Calculated results with some random noise added

We ran approximate HSE06 hybrid DFT on Fe_Ga-Li_i in beta-Ga2O3 and found that its binding energy for Fe_Ga⁰ + Li_i⁺ -> (Fe_Ga-Li_i)⁺ (isolated defects minus complex) is -0.08 eV.

When Na on Sr's site next to Sc on Ti's site in tetragonal SrTiO3 in I4/mcm is calculated with approximate HSE06 hybrid DFT (remark: sensitive to the host's soft mode; the perfect host can distort, which the reference lacks), the binding energy for Na_Sr⁻ + Sc_Ti⁻ -> (Na_Sr-Sc_Ti)²⁻ (isolated defects minus complex) is -0.1 eV.

We ran approximate HSE06 hybrid DFT on F on C's site next to vanadium (V, which isn't a vacancy) on Si's site in 4H-SiC in P63mc (remark: at or just beyond a band edge in HSE06) and found that its (2-/-) charge transition level above the VBM is 3.62 eV.

We ran approximate HSE06 hybrid DFT on C_N-V_N in wurtzite GaN and found that its binding energy for C_N⁰ + V_N²⁺ -> (C_N-V_N)²⁺ (isolated defects minus complex) is 1.2 eV.

We ran approximate HSE06 hybrid DFT on N_O-V_Zn in InGaZnO4 in No. 10 (an ordered alloy) (remark: N_O–v_Zn(+3) can rearrange into a lower defect; the host may rearrange around N_O–v_Zn(+3); N_O–v_Zn can rearrange into a lower defect) and found that its binding energy for Fermi energy at mid-gap (isolated defects minus complex) is 2.66 eV.

We ran approximate HSE06 hybrid DFT on Ga_i migration in fluorite-type CaF2 (q=+1) and found that its 3D migration energy barrier Em is 2.03 eV.

When F migration by the vacancy mechanism in LaAlO3 in R-3c (rhombohedral, on O's site, paired with a vacancy of O, charge +1) is calculated with approximate r2SCAN meta-GGA (remark: At the highest saddle the closed shell isn't the lowest electronic state), the 3D migration energy barrier Em is 2.92 eV.

When F_O-V_Ge in rutile GeO2 in No. 136 is calculated with approximate HSE06 hybrid DFT (remark: F_O–v_Ge can rearrange into a lower defect), the (3-/2-) charge transition level above the VBM is 1.9 eV.

We ran approximate HSE06 hybrid DFT on Mg on Zr's site next to Sr on Zr's site in monoclinic ZrO2 in P21/c (remark: the host may rearrange around Mg_Zr–Sr_Zr(-2)) and found that its (4-/2-) charge transition level above the VBM is 1.91 eV.

When Au on Si's site next to interstitial Na in diamond cubic Si in Fd-3m is calculated with approximate HSE06 hybrid DFT, the binding energy for Au_Si⁻ + Na_i⁺ + e⁻ -> (Au_Si-Na_i)⁻ (isolated defects minus complex) is 0.78 eV.

When C on Si's site next to N on O's site in alpha-quartz SiO2 in P3221 is calculated with approximate HSE06 hybrid DFT, the binding energy for C_Si⁰ + N_O⁻ -> (C_Si-N_O)⁻ (isolated defects minus complex) is 0.83 eV.

We ran approximate HSE06 hybrid DFT on Sb_i migration in zircon-type ZrSiO4 (q=+3) and found that its E_mig along [0 0 1] is 1.65 eV.